| compound | method | interface energy [J/m²] |
|---|---|---|
| LaZn contact on Si (001), with Al segregation | ML-r²SCAN | -0.43 |